# Properties predicted by machine learning for real and hypothetical materials

At the ML-r²SCAN+rVV10 with HSE06 band edges level, an orthorhombic FeAl3Si2(001) contact on cubic CoAl2O4(100) (remark: this method failed a lab check) shows an n-SBH of 2.65 eV.
According to ML-r²SCAN+rVV10 with HSE06 band edges, a hexagonal Pt2Ge(10-10) contact on anti-Ruddlesden–Popper Ca4Bi2O(001) (remark: this method failed a lab check) has an n-SBH of 0.90 eV.
At the ML-r²SCAN+rVV10 with HSE06 band edges level, a hexagonal C(0001) contact on monoclinic ScTaO4(110) (remark: this method failed a lab check) shows an n-SBH of 2.23 eV.
At the ML-r²SCAN+rVV10 with HSE06 band edges level, a tetragonal Ba2Nb5O9(001) contact on hexagonal WS2(0001) (remark: this method failed a lab check) shows an n-SBH of 0.30 eV.
At the ML-r²SCAN+rVV10 with HSE06 band edges level, a trigonal Zr5Te6(10-11) contact on rock-salt MgO(100), lattice match 2 (remark: this method failed a lab check) shows an n-SBH of 3.87 eV.
According to ML-r²SCAN+rVV10 with HSE06 band edges, a hexagonal NbN(10-10) contact on monoclinic Bi2O3(10-1) (remark: this method failed a lab check) has an n-SBH of 1.20 eV.
According to ML-r²SCAN+rVV10 with HSE06 band edges, a L10 MnPt(110) contact on hexagonal TlInS2(0001) (remark: this method failed a lab check) has an n-SBH of -0.06 eV.
According to ML-r²SCAN+rVV10 with HSE06 band edges, a trigonal Ta2C(0001) contact on orthorhombic LiB3O5(100) (remark: this method failed a lab check) has an n-SBH of 3.14 eV.
According to ML-r²SCAN+rVV10 with HSE06 band edges, a fcc Au(110) contact on orthorhombic BaTiO3(010) (remark: this method failed a lab check) has an n-SBH of 0.71 eV.
At the ML-r²SCAN+rVV10 with HSE06 band edges level, a fcc Ag(111) contact on cubic GaN(110) (remark: this method failed a lab check) shows an n-SBH of 1.02 eV.
At the ML-r²SCAN+rVV10 with HSE06 band edges level, a CrB-type NiB(110) contact on orthorhombic AlGaN2(010) [wurtzite (10-10)] (remark: this method failed a lab check) shows an n-SBH of 2.15 eV.
At the ML-r²SCAN+rVV10 with HSE06 band edges level, a hexagonal WC(11-20) contact on orthorhombic RuSb2(010) (remark: this method failed a lab check) shows an n-SBH of -0.11 eV.
According to ML-r²SCAN+rVV10 with HSE06 band edges, a monoclinic TaSb2(001) contact on orthorhombic GeF2(011) (remark: this method failed a lab check) has an n-SBH of 2.40 eV.
According to ML-r²SCAN+rVV10 with HSE06 band edges, a C49 ZrSi2(010) contact on rock-salt CdO(100) (remark: this method failed a lab check) has an n-SBH of -1.06 eV.
At the ML-r²SCAN+rVV10 with HSE06 band edges level, a fcc Al(100) contact on hexagonal LaBr3(10-11) (remark: this method failed a lab check) shows an n-SBH of 1.29 eV.
At the ML-r²SCAN+rVV10 with HSE06 band edges level, a fcc Au(110) contact on orthorhombic CaNb2O4(010) (remark: this method failed a lab check) shows an n-SBH of 2.07 eV.